ML-HSE06 gives BaLa4Cr5O15 (space group C2/m) an estimated band-gap energy of 0.0 eV.

ML-HSE06 gives Sr3Zr3ZnAu2O13 (space group Fddd) an estimated band-gap energy of 3.3 eV.

ML-HSE06 gives GeSi2As3 (space group C2/m) an estimated band-gap energy of 1.3 eV.

ML-HSE06 predicts that AgBi4Cu3W8O32 (space group P-1) has an estimated band-gap energy of 2.5 eV.